Estimated by a model fitted to DFT

We ran estimated r2SCAN+rVV10 on CuGaS2(110) [I-42d]/Li2Se(110) [Fm-3m] and found that its work of interfacial separation is 0.45 J m⁻².
When Pm-3m SrHg(110) on Pnma SrNbO3(010) is calculated with estimated r2SCAN+rVV10, the work of interfacial separation is 1.15 J m⁻².
When Zr5Te6(10-11) [P-3m1]/MoP(0001) [P-6m2] is calculated with estimated r2SCAN+rVV10, the work of interfacial separation is 2.4 J m⁻².
When CaWO4(001) [I4_1/a]/ZrS3(001) [P2_1/m] is calculated with estimated r2SCAN+rVV10, the work of interfacial separation is 0.25 J m⁻².
We ran estimated r2SCAN+rVV10 on Pm-3m UO3(110) on I-42d CuGaTe2(110) and found that its work of interfacial separation is 0.92 J m⁻².
We ran estimated r2SCAN+rVV10 on Li(110) on C(110) (diamond structure) (remark: this method failed its lab check) and found that its work of separation (WoS) is 2.53 J m⁻².
We ran estimated r2SCAN+rVV10 on Rb2Se(110) [Fm-3m]/Si3N4(10-10) [P31c] and found that its work of interfacial separation is 1.93 J m⁻².
When Ta(110) [Im-3m]/Fe(110) [Im-3m] is calculated with estimated r2SCAN+rVV10, the work of interfacial separation is 5.23 J m⁻².
When Ag(111) [Fm-3m]/Te(10-10) [P3_121] is calculated with estimated r2SCAN+rVV10 (remark: this method failed a lab check: work of separation), the work of interfacial separation is 0.86 J m⁻².
When PrN(100) [Fm-3m]/Bi2Sn2O7(110) [Fd-3m] is calculated with estimated r2SCAN+rVV10, the work of interfacial separation is 1.23 J m⁻².
When ZrSi2(010) [Cmcm]/ScB12(111) [Fm-3m] is calculated with estimated r2SCAN+rVV10, the work of interfacial separation is 4.52 J m⁻².
We ran estimated r2SCAN+rVV10 on Ca(110) [Fm-3m]/InGaO3(11-20) [P6_3/mmc] (remark: this method failed a lab check: work of separation) and found that its work of interfacial separation is 2.88 J m⁻².
We ran estimated r2SCAN+rVV10 on Pm-3m BaZrO3(100) on Pnma Nd2S3(101) and found that its work of interfacial separation is 1.31 J m⁻².
We ran estimated r2SCAN+rVV10 on Co(0001) [P6_3/mmc]/TiAl(110) [P4/mmm] and found that its work of interfacial separation is 4.08 J m⁻².
We ran estimated r2SCAN+rVV10 on RbYS2(10-14) [R-3m]/LaLuO3(111) [Pnma] and found that its work of interfacial separation is 1.04 J m⁻².
When Hf5Ge3(10-10) [P6_3/mcm]/PrAlO3(01-12) [R-3c] is calculated with estimated r2SCAN+rVV10 (remark: this method failed a lab check: work of separation), the work of interfacial separation is 1.91 J m⁻².